Pm-3m FeRh(110) on P-3c1 Mg4Nb2O9(0001); ML-r2SCAN+rVV10 with HSE06 band edges (remark: this method failed a lab check); electron Schottky barrier: 1.84 eV